At the ML-r2SCAN meta-GGA level, the gallium–phosphorus anti-site defect pair in GaP [F$\bar{4}$3m] (charge: 0) shows an energy cost of swapping two nearby atoms of 3.12 eV.
At the ML-r2SCAN meta-GGA level, the magnesium–palladium anti-site defect pair in CaPd$_2$Mg$_{10}$ [Fmmm] (charge: 0) shows an energy cost of swapping two nearby atoms of 0.67 eV.
At the ML-r2SCAN meta-GGA level, the magnesium–nickel anti-site defect pair in Mg$_2$Ni$_3$O$_6$ [C2] (charge: 0) shows an energy cost of swapping two nearby atoms of -0.02 eV.
According to ML-r2SCAN+rVV10, the phosphorus–silicon anti-site defect pair in MgSiP$_2$ [P$\bar{4}$m2] (charge: 0) has an energy cost of swapping two nearby atoms of 1.40 eV.
According to ML-r2SCAN meta-GGA, the manganese–hafnium anti-site defect pair in HfMnP [Pnma] (charge: 0) has an energy cost of swapping two nearby atoms of 2.68 eV.
At the ML-r2SCAN meta-GGA level, Nb and Pd on each other's sites in NbPd3 [I4/mmm] (charge: 0) shows an energy cost of swapping two nearby atoms of 1.82 eV.
According to ML-r2SCAN meta-GGA, Au and Pd on each other's sites in YPdAu [P-62m] (charge: 0) has an energy cost of swapping two nearby atoms of 0.35 eV.
At the ML-r2SCAN+U level, Ca and Mn on each other's sites in CaMn7O12 [Im-3] (charge: 0) shows an energy cost of swapping two nearby atoms of 2.21 eV.
At the ML-r2SCAN meta-GGA level, the zirconium–antimony anti-site defect pair in Sb$_2$ZrAg [Fm$\bar{3}$m] (charge: 0) shows an energy cost of swapping two nearby atoms of 1.83 eV.
At the ML-r2SCAN meta-GGA level, the manganese–gallium anti-site defect pair in Mn$_3$In$_6$GaBN [Pmm2] (charge: 0) shows an energy cost of swapping two nearby atoms of 1.01 eV.
According to ML-r2SCAN meta-GGA, the gallium–titanium anti-site defect pair in MgGa$_2$TiO$_6$ [Pna2$_1$] (charge: 0) has an energy cost of swapping two nearby atoms of 0.53 eV.
At the ML-r2SCAN meta-GGA level, the copper–barium anti-site defect pair in BaIn$_2$Cu [Pmna] (charge: 0) shows an energy cost of swapping two nearby atoms of 2.65 eV.
According to ML-r2SCAN meta-GGA, the indium–strontium anti-site defect pair in Sr$_2$InTaO$_6$ [Fm$\bar{3}$m] (charge: 0) has an energy cost of swapping two nearby atoms of 3.43 eV.
At the ML-r2SCAN meta-GGA level, the palladium–silver anti-site defect pair in Pd$_2$CuAg [Fm$\bar{3}$m] (charge: 0) shows an energy cost of swapping two nearby atoms of 0.17 eV.
At the ML-r2SCAN meta-GGA level, the zirconium–phosphorus anti-site defect pair in ZrP$_2$ [Pnma] (charge: 0) shows an energy cost of swapping two nearby atoms of 3.60 eV.
At the ML-r2SCAN meta-GGA level, the iron–germanium anti-site defect pair in YFe$_2$Ge$_2$ [I4/mmm] (charge: 0) shows an energy cost of swapping two nearby atoms of 2.27 eV.
At the ML-r2SCAN meta-GGA level, the sodium–vanadium anti-site defect pair in NaV$_2$O$_4$ [Pmmn] (charge: 0) shows an energy cost of swapping two nearby atoms of 2.20 eV.
According to ML-r2SCAN meta-GGA, the palladium–aluminum anti-site defect pair in PdAl$_2$ [I4/mmm] (charge: 0) has an energy cost of swapping two nearby atoms of 1.62 eV.
According to ML-r2SCAN+rVV10, the sulfur–selenium anti-site defect pair in MoSeS [P$\bar{6}$m2] (charge: 0) has an energy cost of swapping two nearby atoms of -0.16 eV.
According to ML-r2SCAN meta-GGA, the palladium–europium anti-site defect pair in EuPdSb [Pnma] (charge: 0) has an energy cost of swapping two nearby atoms of 2.77 eV.
According to ML-r2SCAN meta-GGA, the tellurium–lead anti-site defect pair in PbSb$_2$Te$_4$ [R$\bar{3}$m] (charge: 0) has an energy cost of swapping two nearby atoms of 1.57 eV.
According to ML-r2SCAN+U, the barium–indium anti-site defect pair in BaZnIn$_4$Ag$_2$O$_{12}$ [C2/c] (charge: 0) has an energy cost of swapping two nearby atoms of 2.25 eV.
According to ML-r2SCAN meta-GGA, the platinum–germanium anti-site defect pair in Pt$_3$Ge [Pm$\bar{3}$m] (charge: 0) has an energy cost of swapping two nearby atoms of 1.20 eV.
At the ML-r2SCAN meta-GGA level, the potassium–indium anti-site defect pair in KInSe$_2$O$_8$ [P2/c] (charge: 0) shows an energy cost of swapping two nearby atoms of 2.98 eV.
At the ML-r2SCAN meta-GGA level, Nb and Se on each other's sites in Nb2Se3 [P21/m] (charge: 0) shows an energy cost of swapping two nearby atoms of 6.09 eV.
At the ML-r2SCAN meta-GGA level, the aluminum–indium anti-site defect pair in ordered In$_{0.8}$Al$_{0.2}$ [P4/nbm] (charge: 0) shows an energy cost of swapping two nearby atoms of 0.15 eV.
According to ML-r2SCAN meta-GGA, the oxygen–titanium anti-site defect pair in Ti$_2$O$_3$ [Ia$\bar{3}$] (charge: 0) has an energy cost of swapping two nearby atoms of 8.39 eV.
According to ML-r2SCAN meta-GGA, Ru and La on each other's sites in LaCoRuGa2 [I-4m2] (charge: 0) has an energy cost of swapping two nearby atoms of 4.83 eV.
According to ML-r2SCAN meta-GGA, the bismuth–carbon anti-site defect pair in CBi$_2$ [P$\bar{3}$] (charge: 0) has an energy cost of swapping two nearby atoms of 3.83 eV.
According to ML-r2SCAN meta-GGA, Ge and Si on each other's sites in GeSiTe3 [P-3] (charge: 0) has an energy cost of swapping two nearby atoms of 0.58 eV.
At the ML-r2SCAN+rVV10 level, B and S on each other's sites in BaCuSi2BS7 [P31] (charge: 0) shows an energy cost of swapping two nearby atoms of 4.24 eV.
At the ML-r2SCAN meta-GGA level, the tellurium–titanium anti-site defect pair in TeTiO$_4$ [I4$_1$md] (charge: 0) shows an energy cost of swapping two nearby atoms of 1.01 eV.